All results below come from a machine-learned surrogate that estimates what the named method would give; none is a calculation or measurement. Some random noise has been added.

The impurity-modified work of separation for the interface between Sn(100) and Nb-ended 211 MAX-type Nb2AlC(0001) containing 9.0e14 atoms/cm² of C (remark: this method has passed no lab check, and failed one on pairs that react), according to ML-r2SCAN+rVV10, is about 1.91 J/m².
For the TaCr2/Si(111) heterointerface hosting a single Cu interstitial (remark: an idealized interface), the dopant segregation energy (positive if the dopant prefers the semiconductor interior to every interface site) at the ML-r2SCAN level of theory is about -1.8 eV.
We consider S substituting for O directly beside the Au interstitial in orthorhombic Si2N2O, for which the ML-HSE06 pair stabilization energy (energy saved by combining two neutral defects into a neutral complex) is 0.33 eV.
The value we adopt for the ML-r2SCAN dopant segregation energy of the Ta2Si/Si(001) interface with interstitial B (remark: an idealized interface) is -3.8 eV.
For Au(001) deposited over B at a dose of 8.0e14 cm^-2 on HfO2(-111) (baddeleyite structure) (remark: not checked against measurements), ML-r2SCAN gives the work of separation as 1.1 J/m2.
ML-HSE06 | one Ru atom in an interstitial position in the first coordination shell of the Pt interstitial in ZrSiO4 (I41/amd) | pair dissociation energy (energy needed to split the neutral pair into isolated neutral defects) | 1.3 eV
With exchange and correlation described by ML-r2SCAN, the segregation energy (dopant energy at the best interface site minus that inside the semiconductor) for an interstitial F atom at the interface of Re (hcp) on SiGe(001) (remark: an idealized interface) is about -1.0 eV.
The ML-r2SCAN data give the interface segregation energy (referenced to the dopant inside the semiconductor, negative if the best interface site attracts it) for the LaOs2/Si(111) interface with Sc at an interstitial site (remark: an idealized interface) as about -2.6 eV.
Property: pair binding energy (energy of the isolated neutral defects minus that of the neutral pair); system: the nearest-neighbour pair of Ca at a site normally held by Al and a single H atom replacing O in Al2O3 (R-3c); ML-HSE06 value: about 1.94 eV.
In the ML-r2SCAN description of a single S interstitial at the Si(001) face beneath a layer of Hf5Ge3 (Mn5Si3 type) (remark: an idealized interface), the interfacial segregation energy (energy at the preferred interface site, taking the semiconductor interior as zero) is -2.5 eV.
Checked the ML-r2SCAN dopant segregation energy for the amorphous ErLaO3/Si(001) heterointerface hosting the Mn interstitial (remark: an idealized interface; a learned potential made the glass) and got about -2.1 eV.
ML-HSE06 puts the association energy (energy released on pairing, with all species neutral) for Co at an interstitial site with one Sc atom in an interstitial position as its nearest neighbour in SiGe at 1.5 eV.
At the ML-r2SCAN level, the interfacial segregation energy for the Sn/Si(001) interface with the C_i defect (remark: an idealized interface) is -0.6 eV.
If ML-r2SCAN is used for substitutional Bi at the interface of W on SiGe(001) (remark: an idealized interface), the resulting dopant segregation energy (best interface site relative to the semiconductor interior, negative if the interface is preferred) is -0.6 eV.
With ML-HSE06, the pairwise binding energy for Re on the Ge sublattice as a nearest neighbour of a single Zn interstitial in germanium (remark: all defects neutral) is 2.3 eV.
Property: trapping energy (energy released when the neutral cluster binds one more neutral interstitial); system: an interstitial Na atom attached to a vacancy whose nearest neighbours include two S in germanium; ML-HSE06 value: 2.35 eV.
For Ti-ended Ti2SC(0001) (211 MAX structure) covered first with H at a coverage of 0.58 ML and then with Cu(111) (remark: not checked against measurements), we find the ML-r2SCAN relaxed work of adhesion to be 1.7 J/m2.
ML-r2SCAN+rVV10 | Ru(0001) on rock salt-type SrO(110) with 6.2 atoms of C per square nanometre where the two meet (remark: this method failed a lab check: a work of adhesion's change between two substrates) | relaxed work of separation (cost per unit area of detaching the film, with the impurity on the more favourable face) | 2.34 J/m²
